Estimated by a model fitted to DFT

R-3 Mo3Te4(10-11) on P4/mmm FePt(100) / ML-estimated r2SCAN+rVV10 / work of separation 1.9 J m⁻²
AlB2-type YSi2(10-10)/cubic YB6(110) / ML-estimated r2SCAN+rVV10 / work of separation 2.2 J m⁻²
Zr-terminated SrZrO3(010) covered by Ag(001) / ML-estimated r2SCAN+rVV10 (remark: this method failed a lab check: a work of adhesion's change between two substrates) / work of separation 0.9 J m⁻²
orthorhombic ScGe(001)/monoclinic CuAl(10-1) / ML-estimated r2SCAN+rVV10 / work of separation 2.4 J m⁻²
L12 VRh3(111)/hexagonal Ta2AlC(0001) / ML-estimated r2SCAN+rVV10 / work of separation 5.8 J m⁻²
monoclinic CuAl(001)/hexagonal Co(10-10) / ML-estimated r2SCAN+rVV10 / work of separation 3.4 J m⁻²
hexagonal NbSi2(10-11)/1T-PtTe2(0001) / ML-estimated r2SCAN+rVV10 / work of separation 1.2 J m⁻²
tetragonal TiAl(001)/cubic DyH2(110) / ML-estimated r2SCAN+rVV10 / work of separation 2.1 J m⁻²